triclinic Ag₄CuGa₂Zn₉Al₈ in P1 | ML-r2SCAN meta-GGA | plasma frequency 5.83 eV
monoclinic PdY₂Ge₆ in C2/m | ML-r2SCAN meta-GGA | plasma frequency 3.25 eV